Estimated by a model fitted to DFT

α-Al2O3 (R-3c), Ag on Al's site next to a vacancy of O; ML-estimated HSE06; E_bind (> 0 is attractive) for neutral defects 7.14 eV
bixbyite indium oxide (Ia-3, #206), N_O-Y_In; ML-estimated HSE06; E_bind (> 0 is attractive) for N_O[2+] + Y_In[0] -> (N_O-Y_In)[2+] 0.11 eV
rutile tin dioxide, Be_Sn-Zr_Sn; estimated HSE06; E_bind (> 0 is attractive) for Be_Sn[+] + Zr_Sn[+] -> (Be_Sn-Zr_Sn)[2+] 0.59 eV
HfZrO4 (Pc), K on Hf's site next to Y on Hf's site, an ordered alloy; surrogate HSE06; E_bind (> 0 is attractive) for Fermi level at the conduction band minimum -0.43 eV
zinc-blende ZnSe (F-43m), Li on Zn's site next to Nb on Zn's site; ML-estimated HSE06; E_bind (> 0 is attractive) for Li_Zn[-] + Nb_Zn[0] -> (Li_Zn-Nb_Zn)[-] 0.08 eV
monoclinic HfO2 (P21/c), Fe on Hf's site next to interstitial F; surrogate HSE06; E_bind (> 0 is attractive) for Fe_Hf[2-] + F_i[-] -> (Fe_Hf-F_i)[3-] -0.16 eV
wurtzite zinc oxide, V_O-Zn_i; ML-estimated HSE06; E_bind (> 0 is attractive) for V_O[0] + Zn_i[2+] -> (V_O-Zn_i)[2+] 0.85 eV
monoclinic zirconia, Zr_O-H_i; ML-predicted HSE06; E_bind (> 0 is attractive) for Zr_O[6+] + H_i[+] -> (Zr_O-H_i)[7+] -0.62 eV
alpha-quartz SiO2 (P3221), N on O's site next to Sr on Si's site; estimated HSE06; E_bind (> 0 is attractive) for Fermi level at the valence band maximum 3.19 eV
zinc-blende GaP (F-43m), Ba on Ga's site next to Ge on Ga's site; estimated HSE06; E_bind (> 0 is attractive) for neutral defects 2.22 eV
diamond cubic silicon (Fd-3m, #227), Pd_Si-Pd_Si; surrogate HSE06; E_bind (> 0 is attractive) for Pd_Si[0] + Pd_Si[0] -> (Pd_Si-Pd_Si)[0] 1.27 eV
wurtzite aluminum nitride (P63mc, #186), Ag_Al-Zn_Al; estimated HSE06; E_bind (> 0 is attractive) for Ag_Al[0] + Zn_Al[0] -> (Ag_Al-Zn_Al)[0] 0.33 eV